Machine-learning estimates for known or invented materials (not simulated directly).

Cd2 Mg1 S6 Te6 Zn9 in I-42m, No. 121, antisite Cd on the Zn sublattice (Cd(Zn)), at the defect's most favorable μ limit / ML-r2SCAN+rVV10 with HSE06 band edges (remark: further charges may be stable) / ΔHf (EF = E_VBM + Eg/2) 0.01 eV
(10-14) Nb12 S32 Sc2 Se8 Si8 V7 surface in R3m, No. 160 / ML-DFT (r2SCAN) / E_surf 0.86 J m-2
MnSi/CdS(10-10) interface / ML-DFT (r2SCAN) / interface energy E_int 2.09 J m-2
Hf7Nb2Pd10 in I4/mmm, (114) surface / ML-DFT (r2SCAN) / vacuum work function 4.12 eV
Cd1 O2 Sr1 in Amm2, No. 38 / ML-hybrid DFT (HSE06) / electronic contribution to the dielectric constant 3.98
crystalline TiW gate on ZrO2 / ML-DFT (r2SCAN) (remark: a learned potential made the glass) / unrelaxed work of separation 4.10 J m-2
4H-structured SiC(10−10) with a Fe(110) overlayer / ML-r2SCAN+rVV10 with HSE06 band edges / Schottky barrier to the conduction band 1.52 eV
Al2 O7 Sn2 in C2/c, No. 15, substitutional Mg impurity at the Al site (Mg(Al)) / ML-r2SCAN with HSE06 band edges (remark: further charges may be stable) / (−/0) acceptor level above the valence band 1.54 eV